Compound & Space group & Method & Bulk elastic modulus [GPa] \\
\hline
CuAsTe & #62 & ML-GGA-PBEsol & 61 \\
ordered YSe$_{0.2}$Te$_{0.8}$ & #71 & ML-r2SCAN+rVV10 & 72 \\